Machine-learned estimates follow: all values approximate what the named method would give, and none is a calculation or measurement. Some random noise has been added.

ML-DFT (r2SCAN) separation energy per unit area (after relaxation, impurity kept on the side that minimizes the energy) for the Mo(110)/Mo-terminated SrMoO$_3$(001) boundary decorated with a sheet density of 4.8e14 O atoms per cm² (remark: not checked against measurements): about 1.4 J m-2.
The separation energy per unit area (after relaxation, impurity kept on the side that minimizes the energy) obtained with ML-DFT (r2SCAN) for the W(110)/V$_2$C(111) interface with 11.2 H atoms per square nanometre (remark: not checked against measurements) is about 2.93 J m-2.
Density functional theory with ML-DFT (r2SCAN) puts the work of separation after relaxation for Re(0001) on AlN(11$\bar{2}$0) with H at an areal density of 6.2 nm^-2 trapped beneath the film (remark: not checked against measurements) at 1.41 J m-2.
For Cd(0001)/B-terminated ScB$_2$(11$\bar{2}$1) with F at an areal density of 10.7 nm^-2 between film and substrate (remark: not checked against measurements), the ML-DFT (r2SCAN) relaxed separation work (lower of the values for leaving the impurity on the film or on the substrate) is 0.1 J m-2.
Here the work of separation (relaxed separated slabs minus the joined interface, per unit area, with the impurity on its preferred side) for Pt-terminated PtCoO$_2$(0001) covered first with O at 0.71 monolayer coverage and then with Ir(111) (remark: not checked against measurements) is given by ML-DFT (r2SCAN) as 2.39 J m-2.
This section concerns the Ni(001)-on-Ta-terminated ε-TaN-structured TaN(0001) interface carrying O at 1/2 monolayer coverage (remark: this method has passed no lab check, and failed one on pairs that react), whose relaxed separation work (lower of the values for leaving the impurity on the film or on the substrate) in ML-r2SCAN+rVV10 is 2.48 J m-2.
The ML-DFT (r2SCAN) interfacial work of separation (both surfaces relaxed, impurity retained by the one that binds it more strongly) for the interface between Bi(0001) and CoSi$_2$(111) containing F impurities at 8.2e14 cm⁻² (remark: not checked against measurements) is 0.2 J m-2.
